These calculated values have been blurred a little, so none is exact.

Result for a film of ScPO₄(110) (I4₁/amd) on BaSnO₃(100) (Pm-3m), approximate r2SCAN+rVV10 level, work of separation: 1.21 J/m².
Within approximate r2SCAN+rVV10, the work of separation for a film of MoO₂(100) (P4₂/mnm) on TaTe₄(100) (P4/mcc) comes to 0.32 J/m².
Entry for a film of Pd(111) (Fm-3m) on Ti₆Ge₅(110) (Ibam): approximate r2SCAN+rVV10 work of separation = about 4.7 J/m².
For Pnnm RuSb2(010) on P21/c Ba2TiO4(001), the approximate r2SCAN+rVV10 work of separation is 0.62 J/m².
At the approximate r2SCAN+rVV10 level, the work of separation for CoAl(110) on OsB2(110) (ruthenium diboride structure) is about 4.3 J/m².
The approximate r2SCAN+rVV10 prediction for the work of separation of a film of SrO(100) (Fm-3m) on SnO(001) (P4/nmm) is 0.28 J/m².
Estimated work of separation for a film of LaSF(001) (P4/nmm) on Ba₂ZnO₃(001) (C2/c) (approximate r2SCAN+rVV10): 0.89 J/m².
Q: What is the approximate r2SCAN+rVV10 work of separation for a film of MoS₂(0001) (P6₃/mmc) on BiAlO₃(11-20) (R3c)? A: 0.22 J/m².
Applied to a film of PtP₂(110) (Pa-3) on TbNiSb(110) (F-43m), approximate r2SCAN+rVV10 gives the work of separation as about 2.40 J/m².
The table lists the approximate r2SCAN+rVV10 work of separation for Ag(001) bonded to Zr-terminated CaZrO₃(010) (remark: this method failed a lab check: a work of adhesion's change between two substrates) as 0.7 J/m².
Our approximate r2SCAN+rVV10 estimate of the work of separation for a film of GaAs(110) (F-43m) on CeO₂(110) (Fm-3m) is 1.66 J/m².
The short answer is that the approximate r2SCAN+rVV10 work of separation for a film of MoTe₂(0001) (P6₃/mmc) on BN(0001) (P6₃/mmc) is 0.1 J/m².
For P63/mmc Co(0001) on R-3m CsICl2(12-32) (remark: this method failed a lab check: work of separation), the work of separation at the approximate r2SCAN+rVV10 level of theory is 1.39 J/m².
Next is a film of NbP(103) (I4₁md) on MgGeO₃(110) (C2/c) (remark: this method failed a lab check: work of separation), where approximate r2SCAN+rVV10 puts the work of separation at 0.23 J/m².
